# Estimates from a network trained on simulations for possibly hypothetical materials (not calculations)

NaCu3TiS4 in P-43m, (100) surface, from the bulk band edges
functional: ML-r²SCAN+rVV10
ionization potential: 4.1 eV

gadolinium oxyselenide in P-3m1, trigonal, (11-20) facet, from the bulk band edges
functional: ML-HSE06 hybrid DFT
ionization potential: 5.0 eV